Cr7Zr2N9 [R-3, #148] was studied in ML-r²SCAN, quasi-harmonic to first order, where its mean linear thermal expansion coefficient at room temperature from r2SCAN equals 6.3 10⁻⁶/K.
Within ML-r²SCAN+rVV10, a neutral Ca vacancy in Rb3Ca2UTe6 [C2/m] (Ca-rich) is found to have a ΔEf of 6.03 eV.
The (210) surface of V10Te19 [P42/n] was studied in ML-RPBE, where its RPBE adsorption energy of COOH equals -0.23 eV.
melt-quenched amorphous silicon yttrium aluminum oxynitride (Si0.59Y0.25Al0.16O1.154N0.427) was studied in ML-r²SCAN (remark: a learned potential made the glass), where its per-atom formation energy equals -2.62 eV/atom.
GaAs/ZnSe0.8125Te0.1875 on In0.5Al0.5As0.3125P0.6875(110) was studied in ML-HSE06 + SOC (remark: this method failed a lab check), where its ΔEc (ZnSe0.8125Te0.1875 relative to GaAs) equals 0.29 eV.
Within ML-r²SCAN, a single Si ↔ Se site swap in Ag2SiSe3 [P2_1/c, #14] (charge: 0) is found to have an antisite pair formation energy (nearby sites) of 3.08 eV.
GaCu2Sr2 [Immm, #71] was studied in ML-r²SCAN, where its estimated band gap equals 0.00 eV.
Within an ML model of a dielectric-dependent hybrid + SOC, KTa0.75Nb0.25O3/La0.5Y0.5LuO3 on LaLuO3(001) (remark: this method failed a lab check) is found to have a ΔEv (KTa0.75Nb0.25O3 relative to La0.5Y0.5LuO3) of -0.01 eV.